Surrogate-model predictions

{"formula": "theta-Al2O3", "case": "complex of a P_O substitution and an extra, interstitial Co atom", "xc": "ML-predicted HSE06", "remark": "shallow levels aren't counted", "(+5/+4) level measured from the valence band maximum [eV]": 0.44}
{"formula": "sinoite (disilicon dinitride oxide)", "case": "vanadium at an interstitial site paired with Fe on the Si site", "xc": "ML-HSE06", "remark": "shallow levels aren't counted", "(−2/−1) double acceptor level above the valence band [eV]": 5.92}
{"formula": "YF3", "sg": "Pnma", "case": "As_F–V_F complex [-1], orthorhombic", "xc": "ML-HSE06", "rate-limiting migration barrier [eV]": 1.55}
{"formula": "ZrO2", "sg": "P42/nmc", "case": "migration of interstitial aluminum, tetragonal, charge +3", "xc": "ML-HSE06", "hopping barrier for long-range diffusion [eV]": 2.24}
{"formula": "fluorite CaF2", "case": "Al_Ca-H_i complex", "xc": "ML-predicted HSE06", "binding energy (attraction positive) for Al_Ca(+1) + H_i(-1) → Al_Ca–H_i(0) [eV]": 1.97}
{"formula": "rock-salt MgO", "case": "S_i in charge state -2", "xc": "ML-r2SCAN", "diffusion barrier [eV]": 1.86}
{"formula": "alpha-quartz SiO2", "sg": "P3221", "case": "lithium atom occupying a silicon site next to a silicon interstitial", "xc": "ML-HSE06", "remark": "shallow levels aren't counted", "ε(+2/+1) above the valence band maximum [eV]": 0.81}
{"formula": "fluorite-type NiSi2", "case": "vacancy-assisted Mn on Si sites (with V_Si)", "xc": "estimated r2SCAN", "migration barrier [eV]": 1.76}
{"formula": "BeO", "sg": "P63mc", "case": "Ge on Be moving with a neighbouring V_Be with charge -2, wurtzite", "xc": "surrogate r2SCAN", "migration enthalpy [eV]": 2.24}
{"formula": "cubic Sc2O3", "sg": "Ia-3", "case": "complex of Br on the O site and a Hf atom occupying a Sc site", "xc": "ML-predicted HSE06", "remark": "shallow levels aren't counted", "location of ε(+2/0) above the valence band edge [eV]": 4.64}
{"formula": "zinc-blende ZnS", "case": "nearest-neighbour pair of N substituting for S and the Al_Zn substitutional defect", "xc": "ML-estimated HSE06", "complex binding energy with E_F at mid-gap [eV]": 1.01}
{"formula": "AlAs", "sg": "F-43m", "case": "migration of interstitial nitrogen, zinc-blende, charge +1", "xc": "ML-predicted HSE06", "migration barrier [eV]": 1.77}